Neural-network predictions for possibly hypothetical materials (not first-principles results).

We ran ML-DFT (r2SCAN) on the GaAl7Te16O44(001) surface (P1, #1) and found that its E_vac − E_VBM is 5.57 eV.
When Rh(001) on SrF2(111) (fluorite structure) is calculated with ML-r2SCAN+rVV10 with HSE06 band edges, the n-type Schottky barrier height is 3.85 eV.
When ML HfSe2/RuO2(110) is calculated with ML-r2SCAN+rVV10, the rigid work of separation is 0.32 J/m².
We ran ML-DFT (r2SCAN) on the PtSnCO6(100) surface (P21, #4) (from the bulk band edges) and found that its E_vac − E_VBM is 7.67 eV.
When F on S's site in Cu2InAlS4 (I-42m) is calculated with ML-hybrid DFT (HSE06) (remark: further charges may be stable), the (+1/0) thermodynamic transition level above the valence band edge is 1.14 eV.
We ran ML-DFT (r2SCAN) on the Mg–Si antisite pair in MgSi5O11 (Pnma, #62) (charge: 0) and found that its E_f (close antisite pair) is 2.63 eV.
When IrGaPd (F-43m, #216) is calculated with ML-r2SCAN, quasi-harmonic to first order, the r²SCAN orientation-averaged coefficient of linear thermal expansion at 300 K is 9.7 ×10⁻⁶ K⁻¹.
When B1 LiF(100) covered by tetragonal Si3Ge(112) [diamond structure (110)] is calculated with ML-r2SCAN+rVV10 with HSE06 band edges, the valence band discontinuity ΔE_v (positive if higher in Si3Ge) is 5.60 eV.
We ran ML-r2SCAN with hybrid band edges on the a-Zr0.7Hf0.3O1.71N0.19–AlGaAs2 interface (remark: a learned potential made the glass; this method failed a lab check) and found that its ΔE_c (Zr0.7Hf0.3O1.71N0.19 minus AlGaAs2) is 0.72 eV.
We ran ML-HSE06 with spin–orbit coupling on In0.0625Al0.9375As0.3125Sb0.6875/In0.1875Al0.8125As0.125Sb0.875 on GaSb(001) (remark: this method failed a lab check) and found that its conduction band discontinuity ΔE_c (positive if higher in In0.1875Al0.8125As0.125Sb0.875) is 0.18 eV.
We ran ML-DFT (r2SCAN) on Sc2V5O5 (P-1, #2) and found that its bulk elastic modulus is 160 GPa.
When a neutral vacant In site in ZrIn4Ag (F-43m, #216) (In-rich) is calculated with ML-DFT-PBEsol, the defect formation enthalpy ΔH_f is 0.13 eV.
When Ca2Mn3O8 (C2/m) is calculated with ML-r2SCAN+U+rVV10, the estimated band-gap energy is 2.19 eV.
We ran ML-r2SCAN+U on the HgGa2O4(100) surface (Fd-3m, #227) and found that its surface energy γ is 1.04 J/m².
We ran ML-DFT (r2SCAN) on the Ce2Ru3Ir3C4(011) surface (P2/m, #10) and found that its E_vac − E_F is 3.46 eV.
We ran an ML model of a dielectric-dependent hybrid with spin–orbit coupling on β-Al0.25Ga1.75O3/β-Ga2O3 on β-Y2O3(010) (remark: this method failed a lab check) and found that its valence band discontinuity ΔE_v (positive if higher in β-Al0.25Ga1.75O3) is 0.03 eV.